At the ML-r2SCAN meta-GGA level, the germanium–nickel anti-site defect pair in nickel digermanide [Cmce, no. 64] (charge: 0) shows a defect formation energy E_form of a closely spaced antisite pair of 1.68 eV.

At the ML-RPBE level, the (111) surface of YZn₃ [Pm-3m, no. 221] shows a RPBE adsorption energy of O of -1.44 eV.

According to ML-r2SCAN meta-GGA, amorphous SiO2/HfO2 with an oxide layer of 50% Be and 50% Ce (remark: a learned potential made the glass; this method failed a lab check; the HfO2 is largely crystalline) has a Vth shift of -0.318 V.

According to ML-r2SCAN+rVV10, Fm-3m RbF(100) on P63mc AlP(10-10) (remark: this method failed a lab check) has a work of separation of 0.73 J/m^2.

According to ML-r2SCAN meta-GGA, Cr₇O₁₂Rb₃ [C2/m, no. 12] has a bulk modulus B of 129 GPa.

According to ML-HSE06 hybrid DFT, the (100) surface of Ge₄Te₉ [Pca2₁, no. 29] (from the bulk band edges) has an IP of 5.37 eV.

At the ML-r2SCAN with HSE06 band edges level, Ti₃Ir/AlSb(001) (remark: this method failed a lab check) shows a ΦBn of 0.97 eV.

At the ML-r2SCAN with HSE06's shift level, amorphous Ti25Te42Se33 (remark: a learned potential made the glass; this method failed a lab check) shows a predicted Tauc-plot optical bandgap of 1.06 eV.

According to ML-r2SCAN+rVV10, Al₄Pt₅ [C2/m, no. 12] has a predicted energy band gap of 0.00 eV.

At the ML-r2SCAN+rVV10 with HSE06 band edges level, a Cr_Cu center in BaCuTe₃Y [Cmcm, no. 63] (remark: further charges may be stable) shows an E(+/0) - E_VBM of 0.40 eV.

At the ML-HSE06 hybrid DFT level, KLiTiS3 [C2/c] shows a predicted energy band gap of 2.05 eV.

According to ML-r2SCAN meta-GGA, AuC₂₁In₄Pt₂Sc₃ [C2/m, no. 12] has a predicted energy band gap of 0.00 eV.

According to ML-r2SCAN with HSE06 band edges, P on S's site in BaCu2SnS4 [P3121] (remark: further charges may be stable) has an E(0/-) - E_VBM of 0.69 eV.

According to an ML model of a dielectric-dependent hybrid with spin–orbit coupling, the junction between β-Al₀.₇₅In₀.₂₅GaO₃ and β-Al₀.₇₅In₀.₅Ga₀.₇₅O₃, pseudomorphic on β-Ga₂O₃(−201) (remark: this method failed a lab check) has a conduction-band offset (second layer minus the first layer) of -0.31 eV.

At the ML-r2SCAN meta-GGA level, melt-quenched amorphous Sr₁₄Ge₁₁Sb₇₅ (at.%) (remark: a learned potential made the glass) shows a zero-frequency dielectric constant of 32.6.

According to ML-r2SCAN with HSE06 band edges, a La_Ba center in barium dititanate [Pnma, no. 62] (under the most favorable growth conditions for the defect) (remark: further charges may be stable) has an energy of defect formation with the Fermi level at the gap centre of -1.42 eV.

At the ML-r2SCAN meta-GGA level, BeAlBSe4 [P21/c] shows an average lattice thermal conductivity κL at 300 K without isotope scattering (Boltzmann transport equation, r2SCAN) of 12.6 W m-1 K-1.

According to ML-r2SCAN+rVV10, melt-quenched amorphous Al₂O₃–SiO₂–In₂O₃–ZnO (27 mol% Al₂O₃, 34 mol% SiO₂, 14.9 mol% In₂O₃, 24.1 mol% ZnO) (remark: a learned potential made the glass) has an elastic modulus of 104 GPa.

According to ML-r2SCAN+U, Be₇Ge₈Mn₁₅O₄₈Te [C2/m, no. 12] (remark: without LO-TO splitting) has a highest Γ-point phonon frequency of 901 cm⁻¹.

According to ML-r2SCAN meta-GGA, crystalline Zr3MoC4 on amorphous Al2O3 (remark: a learned potential made the glass; this method failed a lab check) has an EWF of 3.91 eV.

According to ML-r2SCAN meta-GGA, melt-quenched amorphous Al₀.₇₁Hf₀.₂₉O₀.₁₇N₀.₉₈ (remark: a learned potential made the glass) has a zero-frequency dielectric constant of 14.5.

At the ML model of a dielectric-dependent hybrid with spin–orbit coupling level, the junction between BiGaO₃ and BaTiO₃, pseudomorphic on KTaO₃(001) (remark: this method failed a lab check) shows a conduction-band offset (second layer minus the first layer) of -0.47 eV.

According to ML-HSE06 hybrid DFT, silicon tetrabromide [Pbcn, no. 60] has a predicted energy band gap of 5.31 eV.

At the ML-r2SCAN+rVV10 level, Y2BeO4 [I4/mmm] shows a shear modulus of 113 GPa.

According to ML-HSE06 with spin–orbit coupling, the junction between Zn₀.₆₈₇₅Cd₀.₃₁₂₅S₀.₇₅Se₀.₂₅ and AlAs₀.₁₂₅P₀.₈₇₅, pseudomorphic on Al₀.₅₆₂₅Ga₀.₄₃₇₅As(001) (remark: this method failed a lab check) has a conduction-band offset (second layer minus the first layer) of -0.01 eV.

According to ML-r2SCAN and r2SCAN+rVV10, Ag₂Al₂STe₃ [C2, no. 5] has a high-frequency dielectric constant of 7.09.

At the ML-r2SCAN+rVV10 level, melt-quenched amorphous Ti₈₆As₈Se₆ (at.%) (remark: a learned potential made the glass) shows a density of 4.82 g/cc.

At the ML-HSE06 hybrid DFT level, C₁₀H₁₃N₅OS [C2, no. 5] shows a predicted energy band gap of 3.93 eV.

At the ML-r2SCAN+rVV10 with HSE06 band edges level, GeSb₂Te₄(0001) contacted by HoTl(111) (remark: this method failed a lab check; 4f levels left out) shows a ΦBn of -0.02 eV.

At the ML-r2SCAN+rVV10 level, amorphous Y58Zr42 oxide (remark: a learned potential made the glass) shows a density of 5.29 g/cc.

According to ML-r2SCAN+rVV10 with HSE06 band edges, Ti₂CCl₂/TiS₃ monolayer (remark: this method failed a lab check) has a ΦBn of 0.33 eV.

According to ML-r2SCAN meta-GGA, Li₄O₅Ta [I4/m, no. 87] (remark: without LO-TO splitting) has a highest Γ-point phonon frequency of 732 cm⁻¹.